# Neural-network predictions

| formula | space group | theory | remark | result |
|---|---|---|---|---|
| NiTa in contact with amorphous Al<sub>2</sub>O<sub>3</sub> | - | ML-r2SCAN meta-GGA | a learned potential made the glass | work of separation W<sub>sep</sub> without relaxation 2.37 J/m2 |
| Ca1 Co6 F12 | R-3, No. 148 | ML-HSE06 hybrid DFT | - | predicted VBM–CBM gap 4.46 eV |